KNbO3/LaAlxLu1−xO3 (x = 0.25) interface, strained to PrScO3 (001) by an ML model of a dielectric-dependent hybrid + spin-orbit coupling (remark: this method failed a lab check) → electron barrier from the first layer into the second 3.84 eV
NaNbO3/AgTa0.25Sb0.75O3 on SrTiO3(001) by an ML model of a dielectric-dependent hybrid + spin-orbit coupling (remark: this method failed a lab check) → electron barrier from the first layer into the second -0.59 eV
La0.5Y0.5Sc0.25In0.75O3/PbSnO3 interface, strained to LaScO3 (001) by an ML model of a dielectric-dependent hybrid + spin-orbit coupling (remark: this method failed a lab check) → electron barrier from the first layer into the second -1.82 eV
KNbO3/BaZrxTi1−xO3 (x = 0.25) interface, strained to PbHfO3 (001) by an ML model of a dielectric-dependent hybrid + spin-orbit coupling (remark: this method failed a lab check) → electron barrier from the first layer into the second 0.39 eV
BaZrO3/BiAlxSc1−xO3 (x = 0.25) interface, strained to PbZr0.5Hf0.5O3 (001) by an ML model of a dielectric-dependent hybrid + spin-orbit coupling (remark: this method failed a lab check) → electron barrier from the first layer into the second -0.95 eV
PbZrxTi1−xO3 (x = 0.75)/PbHfO3 interface, strained to Sr0.5Pb0.5Hf0.75Ti0.25O3 (001) by an ML model of a dielectric-dependent hybrid + spin-orbit coupling (remark: this method failed a lab check) → electron barrier from the first layer into the second 0.22 eV
β-Al1.5In0.5O3/β-AlGaO3 on β-Al0.75Ga1.25O3(010) by an ML model of a dielectric-dependent hybrid + spin-orbit coupling (remark: this method failed a lab check) → electron barrier from the first layer into the second 0.38 eV
SrSnO3/BaSnxTi1−xO3 (x = 0.25) interface, strained to AgTa0.25Sb0.75O3 (001) by an ML model of a dielectric-dependent hybrid + spin-orbit coupling (remark: this method failed a lab check) → electron barrier from the first layer into the second -0.41 eV
PbHfO3/K0.5Ag0.5NbO3 on AgTa0.75Nb0.25O3(001) by an ML model of a dielectric-dependent hybrid + spin-orbit coupling (remark: this method failed a lab check) → electron barrier from the first layer into the second -0.97 eV
KxAg1−xNbO3 (x = 0.5)/NaNbxSb1−xO3 (x = 0.75) interface, strained to La0.5Bi0.5AlO3 (001) by an ML model of a dielectric-dependent hybrid + spin-orbit coupling (remark: this method failed a lab check) → electron barrier from the first layer into the second 0.49 eV
BaTiO3/BiAl0.25Sc0.75O3 on CaHfO3(001) by an ML model of a dielectric-dependent hybrid + spin-orbit coupling (remark: this method failed a lab check) → electron barrier from the first layer into the second 0.89 eV
AgSbO3/KxAg1−xSbO3 (x = 0.5) interface, strained to AgTaO3 (001) by an ML model of a dielectric-dependent hybrid + spin-orbit coupling (remark: this method failed a lab check) → electron barrier from the first layer into the second -0.04 eV
KNbO3/BaxSr1−xTiO3 (x = 0.5) interface, strained to La0.5Y0.5Ga0.25Sc0.75O3 (001) by an ML model of a dielectric-dependent hybrid + spin-orbit coupling (remark: this method failed a lab check) → electron barrier from the first layer into the second 0.56 eV
CaSnO3/Ba0.5Sr0.5GeO3 on Na0.5Ag0.5NbO3(001) by an ML model of a dielectric-dependent hybrid + spin-orbit coupling (remark: this method failed a lab check) → electron barrier from the first layer into the second -2.60 eV
β-Al1.25In0.25Ga0.5O3/β-(AlxGa1−x)2O3 (x = 0.375) interface, strained to β-Al0.25Ga1.75O3 (010) by an ML model of a dielectric-dependent hybrid + spin-orbit coupling (remark: this method failed a lab check) → electron barrier from the first layer into the second 0.05 eV
YScO3/KxAg1−xNbO3 (x = 0.5) interface, strained to KNbO3 (001) by an ML model of a dielectric-dependent hybrid + spin-orbit coupling (remark: this method failed a lab check) → electron barrier from the first layer into the second -3.45 eV
SrHfO3/SrHfxTi1−xO3 (x = 0.25) interface, strained to LaInO3 (001) by an ML model of a dielectric-dependent hybrid + spin-orbit coupling (remark: this method failed a lab check) → electron barrier from the first layer into the second -2.19 eV
CaSnO3/YInxLu1−xO3 (x = 0.75) interface, strained to Sr0.5Ca0.5Zr0.75Ti0.25O3 (001) by an ML model of a dielectric-dependent hybrid + spin-orbit coupling (remark: this method failed a lab check) → electron barrier from the first layer into the second 1.53 eV
KTaO3/Ba0.5Sr0.5Zr0.25Hf0.75O3 interface, strained to BaSnO3 (001) by an ML model of a dielectric-dependent hybrid + spin-orbit coupling (remark: this method failed a lab check) → electron barrier from the first layer into the second 1.97 eV
β-Al1.5In0.25Ga0.25O3/β-Al0.5In0.5GaO3 on β-Al0.5In0.25Ga1.25O3(010) by an ML model of a dielectric-dependent hybrid + spin-orbit coupling (remark: this method failed a lab check) → electron barrier from the first layer into the second -1.04 eV
BaxSr1−xTiO3 (x = 0.5)/LaLuO3 interface, strained to Ba0.5Pb0.5SnO3 (001) by an ML model of a dielectric-dependent hybrid + spin-orbit coupling (remark: this method failed a lab check) → electron barrier from the first layer into the second 3.44 eV
β-AlInxGa1−xO3 (x = 0.25)/β-AlGaO3 interface, strained to β-Al1.5Ga0.5O3 (−201) by an ML model of a dielectric-dependent hybrid + spin-orbit coupling (remark: this method failed a lab check) → electron barrier from the first layer into the second 0.32 eV
β-(AlxGa1−x)2O3 (x = 0.375)/β-(InxGa1−x)2O3 (x = 0.25) interface, strained to β-Al0.75Ga1.25O3 (010) by an ML model of a dielectric-dependent hybrid + spin-orbit coupling (remark: this method failed a lab check) → electron barrier from the first layer into the second -1.38 eV
AgNbO3/CaxPb1−xSnO3 (x = 0.5) interface, strained to AgNbO3 (001) by an ML model of a dielectric-dependent hybrid + spin-orbit coupling (remark: this method failed a lab check) → electron barrier from the first layer into the second 1.35 eV
LaInO3/BaZrxSn1−xO3 (x = 0.5) interface, strained to YInO3 (001) by an ML model of a dielectric-dependent hybrid + spin-orbit coupling (remark: this method failed a lab check) → electron barrier from the first layer into the second 1.14 eV
LaAlxIn1−xO3 (x = 0.75)/PbGeO3 interface, strained to SrTiO3 (001) by an ML model of a dielectric-dependent hybrid + spin-orbit coupling (remark: this method failed a lab check) → electron barrier from the first layer into the second -4.04 eV
β-(InxGa1−x)2O3 (x = 0.125)/β-Al0.75In0.5Ga0.75O3 interface, strained to β-Al0.75Ga1.25O3 (010) by an ML model of a dielectric-dependent hybrid + spin-orbit coupling (remark: this method failed a lab check) → electron barrier from the first layer into the second 0.17 eV
Ba0.5Ca0.5Zr0.5Hf0.5O3/KTaO3 on GdScO3(001) by an ML model of a dielectric-dependent hybrid + spin-orbit coupling (remark: this method failed a lab check) → electron barrier from the first layer into the second -1.81 eV
YInO3/LaScO3 interface, strained to LaSc0.5In0.5O3 (001) by an ML model of a dielectric-dependent hybrid + spin-orbit coupling (remark: this method failed a lab check) → electron barrier from the first layer into the second 1.31 eV
SrZr0.5Sn0.5O3/Sr0.5Pb0.5Sn0.75Ge0.25O3 on SrTiO3(001) by an ML model of a dielectric-dependent hybrid + spin-orbit coupling (remark: this method failed a lab check) → electron barrier from the first layer into the second -2.86 eV
β-(InxGa1−x)2O3 (x = 0.125)/β-Al0.25In0.25Ga1.5O3 interface, strained to β-In0.5Ga1.5O3 (010) by an ML model of a dielectric-dependent hybrid + spin-orbit coupling (remark: this method failed a lab check) → electron barrier from the first layer into the second 0.19 eV
K0.5Na0.5Nb0.75Sb0.25O3/SrxPb1−xHfO3 (x = 0.5) interface, strained to PbSnO3 (001) by an ML model of a dielectric-dependent hybrid + spin-orbit coupling (remark: this method failed a lab check) → electron barrier from the first layer into the second 1.93 eV